crystal & symmetry & method & remark & result \\
\hline
YDyO$_3$ & C2, monoclinic & ML-r2SCAN & - & mean lattice thermal conductivity with one isotope of each element at 300 K by the Boltzmann equation in r2SCAN 10.4 W/(m K) \\
PbZr0.25Ge0.75O3/Sr0.5Pb0.5SnO3 on PbTiO3(001) & - & an ML model of a dielectric-dependent hybrid + SOC & this method failed a lab check & electron barrier from the first layer into the second 0.00 eV \\
LiZnN(110) (F-43m) covered by ZnSe(110) (F-43m) & - & ML-r2SCAN+rVV10 with HSE06 band edges & - & valence offset (film less substrate) -0.27 eV \\
Ga$_4$Zn$_4$ZrSr$_6$ & P6$_3$/mmc, hexagonal & ML-r2SCAN & - & energy of formation -0.35 eV/atom \\